Surrogate-model predictions

{"formula": "theta-Al2O3", "sg": "C2/m", "case": "Li on Al's site next to Sc on Al's site", "xc": "surrogate HSE", "pair binding energy (Li(Al)′′ + Sc(Al)^{×} -> (Li(Al)-Sc(Al))′′, energy released on pairing) [eV]": 0.13}
{"formula": "tetragonal ZrO2", "sg": "No. 137", "case": "iron–vacancy pair moving on the zirconium sublattice, tetragonal, net charge 0", "xc": "surrogate r²SCAN", "migration barrier [eV]": 3.28}